# Values estimated by a neural network for possibly hypothetical materials (not calculations)

HgZnOS (space group R3m) / ML-r2SCAN meta-GGA / average LTC at 300 K excluding isotope scattering, from r2SCAN Boltzmann transport calculations: 2.72 W m-1 K-1
ZnMgSe (81.25% Zn)/InAsP (68.75% P), strained to GaAs (001) / ML-HSE06 + spin-orbit coupling (remark: this method failed a lab check) / CBO (InAs₀.₃₁₂₅P₀.₆₈₇₅ relative to Zn₀.₈₁₂₅Mg₀.₁₈₇₅Se): -0.48 eV
tungsten containing dissolved tin at 600 kelvin / ML-r2SCAN meta-GGA / free energy of grain boundary segregation: -1.55 eV
Na₇Au₉S₈ (space group C2) / ML-HSE06 hybrid DFT / estimated band gap: 2.77 eV
Be2C (space group Fm-3m), interstitial H / ML-r2SCAN with HSE06 band edges (remark: further charges may be stable) / E(+/0) - E_VBM: 1.64 eV
Sc₃Au₂Al (space group P4/mmm), (102)-oriented surface / ML-r2SCAN meta-GGA / E_surf: 1.36 J/m2
Ba₅Hf₂W₂O₁₅ (space group P3̄m1), neutral O monovacancy (V_O), O-rich regime / ML-r2SCAN meta-GGA / defect formation energy: 5.84 eV
ErS/Si(001) stack / ML-r2SCAN meta-GGA / energy per unit interface area: 0.74 J/m2
K2C2O4 (space group P2/m) / ML-r2SCAN meta-GGA / effective mass of electrons: 2.24 m0
Fe₅Ir₇ (space group C2/m), (101)-oriented surface / ML-r2SCAN meta-GGA / E_surf: 2.43 J/m2
Ta₇Ti₁₆FeP₁₆ (space group R3m) / ML-r2SCAN meta-GGA / heat of formation: -1.13 eV atom⁻¹
MgSe (space group P6₃mc), (213̄0)-oriented surface, from the bulk band edges / ML-HSE06 hybrid DFT / ionisation energy: 6.90 eV